Machine-learning estimates, not calculations

Compound & Space group & System & Method & Result \\
\hline
Cu2O & Pn-3m & +1 state of P atom at an interstitial site, cuprite & ML-r2SCAN & diffusion barrier 0.86 eV \\
ZnS & - & Zr_Zn bound to a nearest-neighbour Zn vacancy with charge 0, zinc-blende & ML-estimated r2SCAN & activation energy for migration 1.68 eV \\
LaAlO3 & R-3c & nickel migration by the interstitial mechanism, rhombohedral, charge 0 & surrogate r2SCAN & hopping barrier for long-range diffusion 1.21 eV \\
SiC & P63mc & N(i) in charge state +1, 4H & ML-estimated HSE06 & long-range migration barrier 2.71 eV \\
CaF2 & - & interstitial Br in the -1 charge state, fluorite-type & ML-estimated r2SCAN & rate-limiting migration barrier 0.88 eV \\
YOF & R-3m & mobile interstitial Ti carrying total charge +1, rhombohedral & ML-HSE06 & migration enthalpy 1.98 eV \\
zinc-blende GaSb & - & interstitially diffusing Pd [+1] & ML-r2SCAN & migration barrier 0.2 eV \\
BeO & P63mc & diffusing La interstitials with charge +3, wurtzite & surrogate r2SCAN & migration barrier 2.61 eV \\
indium gallium zinc oxide & P2/m & vanadium interstitial migration, ordered crystalline, q=+5 & ML-estimated hybrid DFT (HSE06) & migration barrier 1.58 eV \\
Y3Al5O12 & Ia-3d & Bi_i [+5], garnet & ML-predicted HSE06 & rate-limiting migration barrier 2.06 eV \\
ZrO2 & P21/c & migration of interstitial Ti, monoclinic, charge 0 & estimated HSE06 & energy barrier for diffusion (excluding formation) 2.55 eV \\
Al2O3 & - & Fe interstitial carrying total charge +1, corundum & ML-predicted HSE06 & migration barrier 2.67 eV \\